Estimates for ideal, clean interfaces

| compound | method | remark | ideal work of separation [J/m²] |
|---|---|---|---|
| rhombohedral Ge4As2Te7(0001)/tetragonal SrCu2O2(100) interface | estimated r2SCAN+rVV10 | - | 0.68 |
| trigonal MgI2(0001)/orthorhombic SrCaGe(001) interface | estimated r2SCAN+rVV10 | - | 0.28 |
| P21/m Nb2Se3(10-1) on I-42m Zr3GeO8(001) | estimated r2SCAN+rVV10 | this method failed a lab check: work of separation | 0.42 |
| cubic PmPo(100)/tetragonal WSi2(101) interface | estimated r2SCAN+rVV10 | - | 1.59 |